Estimates, from a fitted model

# ML-estimated elastic constant C11 [GPa]
Fe0.67Ni0.33: 140
Co₂Au (P4₁2₁2): 230
FeNiTe: 120
Mn₂S₀.₂Sb₀.₈: 90
Sc₃Al₂HgP₃S₁₆: 58
KScSe₂ (P-3m1): 80
CaCu3Si4O12: 260
NiPt₈: 340
K5Al3F14: 61
Ti₀.₃Zr₀.₇C₀.₈₂: 400
RhBr₃: 44
Pt(WO₄)₂: 180
Ba2NiK2(SeO)2: 68
BaCsF₃: 66
NiSnWO₆ (P312): 260
Gd₀.₄Y₀.₆B₅.₈₇: 460